Estimates for ideal, clean interfaces

compound, theory, remark, work of separation [J/m²]
Cmc2_1 WP2(010)/R-3c IrF3(01-12) interface, estimated r2SCAN+rVV10, this method failed a lab check: work of separation, 1.82
Pm-3n W(110)/Pna2_1 LiB3O5(100) interface, estimated r2SCAN+rVV10, this method failed a lab check: work of separation, 1.33
C2/m CoGe(001)/Aem2 Ta3S2(010) interface, estimated r2SCAN+rVV10, -, 1.4
I-42m Zr3GeO8(001)/Pnma Sr3SiO(010) interface, estimated r2SCAN+rVV10, -, 1.76
Pm-3m RuAl(110) on Cmcm ZrSi(010), estimated r2SCAN+rVV10, -, 3.85
AlPO4(10−12) (berlinite structure)/RuAl(110) interface, estimated r2SCAN+rVV10, this method failed a lab check: a work of adhesion's change between two substrates, 0.92
P-62m TaN(10-11)/Cmcm CrB(111) interface, estimated r2SCAN+rVV10, -, 3.48
Fm-3m SrCl2(111)/P-3m1 SnS2(0001) interface, estimated r2SCAN+rVV10, -, 0.17
P213 CoSi(100) on I4/mcm Mo5Ge3(100), estimated r2SCAN+rVV10, -, 2.72
P6/mmm HfB2(11-20) on Cmcm Pd3S(111), estimated r2SCAN+rVV10, -, 4.25
P-6m2 ZrTe(10-11)/P6/mmm MgB2(10-11) interface, estimated r2SCAN+rVV10, -, 2.08
R3c BiAlO3(11-20)/P2_1/m HfSe3(001) interface, estimated r2SCAN+rVV10, -, 0.34
Fm-3m Pb(100)/P2_1/c Pd7Se2(10-1) interface, estimated r2SCAN+rVV10, -, 1.99
Pnma LaGaO3(001) on F-43m VFeSb(110), estimated r2SCAN+rVV10, -, 2.28
I4/mmm SnF4(001)/I-42d MgGeAs2(100) interface, estimated r2SCAN+rVV10, -, 0.73
I4/mcm Cr5B3(101)/Im-3m Nb(110) interface, estimated r2SCAN+rVV10, -, 5.47
P-6m2 TaN(10-10)/Cmcm CrB(111) interface, estimated r2SCAN+rVV10, -, 2.46
Im-3m Mo(100) on Pnma Ni2Ge(001), estimated r2SCAN+rVV10, -, 4.7
Pm-3m LaMg(110)/Im-3m Nb(111) interface, estimated r2SCAN+rVV10, -, 2.57
R-3m PdCoO2(0001)/R-3m Bi2Te3(0001) interface, estimated r2SCAN+rVV10, this method failed a lab check: work of separation, 2.18
Pmc21 AlGaN2(010) [wurtzite (10-10)] on Pnma Ca2Sn(100), estimated r2SCAN+rVV10, -, 1.7
Cmcm ZrSi2(001)/Pm-3m TiRu(111) interface, estimated r2SCAN+rVV10, -, 4.09
P4/mmm CoPt(100)/Pbcn V2C(111) interface, estimated r2SCAN+rVV10, -, 4.84
P6_3/mmc Zr(10-11)/R-3m CdCl2(0001) interface, estimated r2SCAN+rVV10, this method failed a lab check: work of separation, 2.01
Fm-3m Ag(111)/Fm-3m VN(100) interface, estimated r2SCAN+rVV10, -, 1.3
P6_3/mmc PtSn(10-10)/P6_3/mmc Zr2InN(0001) interface, estimated r2SCAN+rVV10, -, 3.28
Fm-3m YSe(100)/P-3m1 CaZn2As2(10-11) interface, estimated r2SCAN+rVV10, this method failed a lab check: work of separation, 0.81
Pnma Co2Si(001)/P-6m2 MoP(10-10) interface, estimated r2SCAN+rVV10, -, 3.08
P4/mmm K2PtCl4(001) on Fm-3m Rb2SnCl6(100), estimated r2SCAN+rVV10, -, 0.55
I4/m Nb5Se4(110)/I-43d Y2C3(110) interface, estimated r2SCAN+rVV10, -, 1.76
R-3m Y2C(0001)/Fm-3m LaMg3(110) interface, estimated r2SCAN+rVV10, -, 1.73
P2_1/m Ir4Si5(10-1)/P6_3/mmc GaS(0001) interface, estimated r2SCAN+rVV10, this method failed a lab check: work of separation, 0.62